Estimated by a model fitted to DFT

| Formula | Method | Remark | Work of separation [J/m²] |
|---|---|---|---|
| MoP(0001)/hexagonal GaN(0001)B | ML-estimated r²SCAN+rVV10 | this method failed a lab check: work of separation | 3.91 |
| I4/mmm NbGa3(001) on Pmmn Ag3Sn(001) | ML-estimated r²SCAN+rVV10 | - | 1.96 |